Estimated by a model fitted to DFT

At the ML-estimated HSE06 level, Nb substituting for Hf next to Ta at a Hf site in monoclinic HfO2 shows a pair binding energy at total charge -1 of 0.14 eV.